the NaGaS2 (010) surface in Pna2_1 was studied in ML-DFT-r2SCAN, where its ionization energy equals 6.0 eV.
the SiGe–a-Nb2O5 interface was studied in ML-r2SCAN with hybrid band edges (remark: a learned potential made the glass; this method failed a lab check), where its conduction-band offset ΔEc (insulator relative to the semiconductor) equals 0.4 eV.
Within ML-r2SCAN with HSE06 band edges, Mn on S's site in Cu2HgSiTe2S2 in C2 (remark: further charges may be stable) is found to have an acceptor level (-/0) above Ev of 0.8 eV.
BaSb2P in C2/m was studied in ML-r2SCAN+rVV10, where its predicted VBM–CBM gap equals 0.0 eV.
CsCl2 in I4_1/a was studied in ML-r2SCAN and r2SCAN+rVV10, where its total (electronic + ionic) dielectric constant equals 6.4.
Within ML-HSE06 + SOC, the Al0.125Ga0.875As0.4375P0.5625–Ga0.6875In0.3125As heterointerface on GaAs(001) (remark: this method failed a lab check) is found to have an Ec(second layer) - Ec(first layer) of -0.5 eV.
the 4H-SiC–a-Ta0.6Ga0.4O2.1 interface was studied in ML-r2SCAN with hybrid band edges (remark: a learned potential made the glass; this method failed a lab check), where its conduction-band offset ΔEc (insulator relative to the semiconductor) equals 0.5 eV.
Bi (0001) deposited on KTaO3 (110) (cubic perovskite structure) was studied in ML-r2SCAN+rVV10 with HSE06 band edges, where its Schottky barrier height for electrons equals -0.2 eV.
La3PdN in Pnma was studied in ML-DFT-r2SCAN, where its shear modulus μ equals 24 GPa.
Within ML-r2SCAN+rVV10 with HSE06 band edges, AgMg (110) deposited on Hf-ended SrHfO3 (010) (orthorhombic perovskite structure) is found to have a Schottky barrier height for electrons of 1.8 eV.
the Ru2Pd (0001) surface in P-3m1 was studied in ML-DFT-r2SCAN, where its work function φ equals 4.9 eV.
Within ML-r2SCAN+rVV10, Cs6OS2 in P21/c is found to have a predicted VBM–CBM gap of 2.0 eV.
A niobium dopant on a titanium site (Nb_Ti) in Mg2TiO4 in Pnma was studied in ML-DD-RSH-CAM (remark: further charges may be stable), where its donor level (0/+) above Ev equals 5.8 eV.
Within ML-DFT-r2SCAN, Ca5In3 in I4/mcm is found to have a ΔHf of -0.5 eV/atom.
Within ML-DFT-HSE06, BaIn2O(BO3)2 in P2_1/m is found to have a predicted VBM–CBM gap of 4.4 eV.
Within ML-r2SCAN+rVV10, Sn (100) deposited on NbN (001) (rock salt structure) (remark: this method failed a lab check) is found to have a work of interfacial separation per unit area of 1.2 J/m^2.
K vacancy in KCdSbS3 in Cm was studied in ML-r2SCAN+rVV10 with HSE06 band edges (remark: further charges may be stable), where its acceptor level (-/0) above Ev equals 0.5 eV.
the CaSnO3–PbSn0.25Zr0.75O3 heterointerface on KTaO3(001) was studied in an ML model of a dielectric-dependent hybrid + SOC (remark: this method failed a lab check), where its Ev(first layer) - Ev(second layer) equals -1.4 eV.
Within ML-r2SCAN+rVV10, amorphous calcium-silicon-phosphorus-hydrogen (81 at.% Ca, 8 at.% Si, 6 at.% P and 5 at.% H, ρ = 2.891 g/cm³) (remark: a learned potential made the glass) is found to have an energy of formation from the elements of -0.1 eV/atom.
Within an ML model of the study of a defect (r2SCAN, against HSE06's band edges, with one trapped carrier's self-interaction removed), Al on Mg's site in MgZn3Se4 in P-43m (remark: further charges may be stable) is found to have an E_form (mid-gap Fermi level, growth conditions favoring the defect) of -0.5 eV.
La2Ru2GeSi in P4mm was studied in ML-DFT-r2SCAN, where its unscreened plasma frequency equals 2.7 eV.
the Ti9Se2 (010)/TlCl (100) interface was studied in ML-r2SCAN+rVV10 with HSE06 band edges (remark: this method failed a lab check), where its Schottky barrier height for electrons equals 0.2 eV.
ScMnO3 in Pnma was studied in ML-r2SCAN+U, where its predicted VBM–CBM gap equals 1.0 eV.
P63/mcm Sc5Si3(0001) on Fm-3m K2Te(111) was studied in ML-r2SCAN+rVV10 (remark: this method failed a lab check), where its interface separation energy equals 0.8 J/m^2.